Approximate values: calculated results with some random noise added.

With approximate r2SCAN, the segregation energy E_seg from the GaAs interior for Sn in place of Al or Ga at the interface of AlAs on GaAs(001) (0.78×10¹⁴ per cm²) is about 0.1 eV.
In the case of a substitutional S impurity neighboring a substitutional N impurity in c-Si, the complex binding energy (neutral pair from neutral constituents, energy cost of separating the pair) from approximate HSE06 is 2.7 eV.
Approximate HSE06 predicts the metastable charge-state transition level (3+/4+) under the CBM for a H interstitial neighboring a N-on-O substitution in anatase TiO₂ to be about 2.1 eV.
The W_sep (unrelaxed) that approximate r2SCAN assigns to Be₃Co/HfO₂ (remark: a learned potential made the glass) is about 2.86 J/m2.
Within approximate HSE06, the segregation energy E_seg from the AlN interior for Bi replacing N at the interface between AlN and the GaN(0001) substrate (2.85×10¹⁴ cm⁻²) comes to -1.83 eV.
For reference, the approximate PBE0 charge-state transition level (0/2+) referenced to the VBM for an O vacancy in zircon (ZrSiO₄) is about 4.4 eV.
Within the approximate r2SCAN+rVV10 approximation, the interlayer separation energy for bilayer HfSe₂ (remark: this method failed a lab check: work of separation) takes the value about 0.54 J/m2.
Here the metastable charge-state transition level (+/2+) referenced to the VBM for a H interstitial neighboring a Cl-on-O substitution in corundum (Al₂O₃) is given by approximate r2SCAN as about 5.3 eV.
Question: For the As impurity in Co at T = 900 K, what is the GB segregation free energy in approximate r2SCAN? Answer: -0.7 eV.
For the MoTeSe/W₀.₅Mo₀.₅Te₂ vdW heterojunction (remark: this method failed a lab check: barrier for holes), approximate r2SCAN+rVV10 with HSE06 band edges gives the valence band offset of the bottom layer with respect to the top layer as about 1.2 eV.
We report the approximate HSE06+SOC conduction band offset of the second layer with respect to the first layer for the Al₀.₉₃₇₅In₀.₀₆₂₅N/Ga₀.₉₃₇₅Al₀.₀₆₂₅N heterojunction grown on GaN(0001) as about -0.8 eV.
The approximate r2SCAN result for the energy at the top of the highest solute-atom jump of Al migration by the vacancy mechanism in ZnO (P63mc, wurtzite, on Zn's site, paired with a vacancy of Zn, charge -1) is about 1.51 eV.
The approximate r2SCAN data give the segregation energy E_seg from the Si₀.₂₅Ge₀.₇₅ interior for substitutional Al on Ge or Si sites at the Ge/Si₀.₂₅Ge₀.₇₅(001) interface (0.79×10¹⁴ cm⁻²) (remark: the alloy is an ordered stand-in) as about -0.14 eV.
